{"compound": "CsY2FeS4", "space_group": "Cmcm", "system": "(100) surface", "method": "ML-r2SCAN meta-GGA", "surface formation energy [J/m2]": 0.64}
{"compound": "Fr8Sr2ZnCdTe8", "space_group": "P3m1", "method": "ML-r2SCAN meta-GGA", "E_form [eV per atom]": -1.24}
{"compound": "K3Li3Am2P4", "space_group": "Pmc2_1", "method": "ML-HSE06 hybrid DFT", "predicted energy gap [eV]": 0.32}
{"compound": "Sc8WZr2", "space_group": "C2/m", "method": "ML-r2SCAN meta-GGA", "B_0 [GPa]": 68}
{"compound": "ScMgAl5", "space_group": "P4/mmm", "method": "ML-r2SCAN meta-GGA", "B_0 [GPa]": 76}
{"compound": "BaLaMg5Ga4", "space_group": "P2/m", "method": "ML-r2SCAN meta-GGA", "shear modulus [GPa]": 31.3}
{"compound": "Zr3Ni5(100)", "space_group": "Cmmm", "method": "ML-r2SCAN meta-GGA", "electron work function [eV]": 4.03}
{"compound": "amorphous Ga20Ba6Te74", "method": "ML-r2SCAN+rVV10", "remark": "a learned potential made the glass", "tensile modulus [GPa]": 22.6}
{"compound": "CsSiAsTe", "space_group": "P-1", "system": "(010) surface, from the bulk band edges", "method": "ML-r2SCAN meta-GGA", "valence band maximum below the vacuum level [eV]": 3.64}
{"compound": "Ca-terminated CaZrO3(010) with a Pd(111) overlayer", "method": "ML-r2SCAN+rVV10 with HSE06 band edges", "E_c − E_F at the interface [eV]": 2.70}
{"compound": "F-43m AlAs(110) on P-3m1 TiS2(0001)", "method": "ML-r2SCAN+rVV10", "remark": "this method failed a lab check", "interface separation energy [J/m2]": 0.33}
{"compound": "H in Al at 450 K", "method": "ML-r2SCAN meta-GGA", "ΔG_seg (bulk → GB) [eV]": -0.21}
{"compound": "InxGa1−xSb (x = 0.0625)/GaP1−xSbx (x = 0.8125) heterojunction on InAs0.375P0.625(001)", "method": "ML-HSE06 + spin-orbit coupling", "remark": "this method failed a lab check", "VBM of In0.0625Ga0.9375Sb relative to GaP0.1875Sb0.8125 [eV]": 0.24}
{"compound": "LuYO3", "space_group": "Pnma", "method": "ML-r2SCAN meta-GGA", "hole effective mass [mₑ]": 1.65}
{"compound": "Dy5Mo2O12", "space_group": "C2", "method": "ML-r2SCAN+U", "electron effective mass m* [mₑ]": 4.4}
{"compound": "In0.75Ga0.25As0.6875P0.3125/In0.125Al0.75Ga0.125As0.0625P0.0625Sb0.875 heterojunction on InP(001)", "method": "ML-HSE06 + spin-orbit coupling", "remark": "this method failed a lab check", "VBM of In0.75Ga0.25As0.6875P0.3125 relative to In0.125Al0.75Ga0.125As0.0625P0.0625Sb0.875 [eV]": -0.58}